Surrogate-model predictions

At the ML-HSE06 level, Cr migration by the interstitial mechanism in SiC (F-43m) (3C, charge +3) shows a migration barrier of 3.2 eV.
According to surrogate HSE06, Cl_O–V_O pair carrying total charge +1 in Sc2O3 (Ia-3) (bixbyite) has a long-range migration barrier of 2.92 eV.
According to ML-predicted HSE06, Ta interstitial with charge +3 in ZrO2 (monoclinic) has an activation energy for migration of 2.53 eV.